ML estimates for materials that may not exist:

1. DyPtAu in P-62m: ML-hybrid DFT (HSE06) (remark: 4f levels left out) estimated band gap 0.0 eV